# Surrogate-model predictions for known or invented materials (not first-principles results)

ML-r²SCAN run on orthorhombic Pt2Mn (Pmma) finished: bulk modulus = 208 GPa
ML-r2SCAN and r2SCAN+rVV10 run on monoclinic CsRb3ErAgBr4F4 (C2/c) finished: static ε_r = 7.0
ML-r2SCAN+rVV10 run on CaMgSr2S4 (P-1) (remark: without LO-TO splitting) finished: highest-frequency Γ mode without LO–TO splitting = 331 cm⁻¹
ML-r2SCAN+U run on triclinic Mg5Sc3Mn9Co2O28 (P1) finished: electron effective mass = 2.8 mₑ
ML-r2SCAN+rVV10 run on two-layer CrAgP2Se6 (remark: this method failed a lab check) finished: separation work = 0.262 J/m^2
ML-r2SCAN+rVV10 with HSE06 band edges run on film of Hf(0001) on WO3(001) finished: Schottky barrier Φ_n = 0.01 eV
ML-r²SCAN run on orthorhombic SrSO4 (Cmcm) finished: modulus of rigidity = 24.2 GPa
an ML model of a dielectric-dependent hybrid + SOC run on interface of BaTiO3 with Pb0.5Ca0.5SnO3, strained to SrZrO3 (001) (remark: this method failed a lab check) finished: ΔE_c (Ca0.5Pb0.5SnO3 relative to BaTiO3) = 0.44 eV
ML-r2SCAN+rVV10 run on cubic Rb4Ac3BiTe2S6 (P2_13), temperature: 300 finished: average LTC at 300 K excluding isotope scattering, from r2SCAN Boltzmann transport calculations = 0.63 W m⁻¹ K⁻¹
ML-r2SCAN+rVV10 run on orthorhombic DyFeO3 (Pnma) finished: static ε_r = 23.8
ML-HSE06 run on orthorhombic Sr2SiO4 (Pnma), Ni dopant on a Si site (Ni_{Si}) (remark: further charges may be stable) finished: charge-state transition level (+/0) referenced to the VBM = 0.58 eV
ML-r2SCAN+rVV10 run on Fm-3m Mg2Ge(110) on P63/mmc MoTe2(0001) (remark: this method failed a lab check) finished: interface separation energy = 0.39 J/m^2